Estimates, from a fitted model

% LiEuAs0.95P0.05: ML-estimated χ = 2.42 eV